# ML estimates for materials that may not exist

ML-r2SCAN run on Ca4SnO5 (I4, #79), (103) surface, from the bulk band edges finished: ionization energy = 3.40 eV
ML-r2SCAN+U run on Na2MnF6 (Fm-3m, #225), (110) surface, from the bulk band edges finished: ionization energy = 9.59 eV
ML-HSE06 run on LaVO4 (P21/c), (011) surface, from the bulk band edges finished: ionization energy = 8.45 eV
ML-HSE06 run on K2NbF7 (P21/c), (100) surface, from the bulk band edges finished: ionization energy = 9.17 eV
ML-HSE06 run on AlFeO3 (P-1), (010) surface, from the bulk band edges finished: ionization energy = 7.68 eV
ML-r2SCAN run on LiAlSiO4 (Pc, #7), (010) surface, from the bulk band edges finished: ionization energy = 8.18 eV
ML-HSE06 run on MgH2 (Pbca), (011) surface, from the bulk band edges finished: ionization energy = 6.24 eV
ML-HSE06 run on K3Er(AsO4)2 (P21/m, #11), (10-1) surface, from the bulk band edges (remark: 4f levels left out) finished: ionization energy = 6.66 eV
ML-HSE06 run on C7H7N3O3 (Pmn21, #31), (230) surface, from the bulk band edges finished: ionization energy = 6.52 eV
ML-HSE06 run on Na3NbO4 (P2/c), (100) surface, from the bulk band edges finished: ionization energy = 5.21 eV
ML-r2SCAN run on Zn2SnO4 (I-42d, #122), (101) surface, from the bulk band edges finished: ionization energy = 6.95 eV
ML-HSE06 run on K3GeTe3 (P21/c, #14), (22-1) surface, from the bulk band edges finished: ionization energy = 4.13 eV
ML-r2SCAN+rVV10 run on Ag2Al2Te3S (C2, #5), (100) surface, from the bulk band edges finished: ionization energy = 5.72 eV
ML-r2SCAN run on orthorhombic AlTmO3, (100) surface, from the bulk band edges (remark: 4f levels left out) finished: ionization energy = 7.10 eV
ML-r2SCAN run on ZnGa4O7 (C2/c, #15), (31-1) surface, from the bulk band edges finished: ionization energy = 7.77 eV
ML-r2SCAN+rVV10 run on HgMg2Sb2 (P-3m1), (10-12) surface, from the bulk band edges finished: ionization energy = 4.59 eV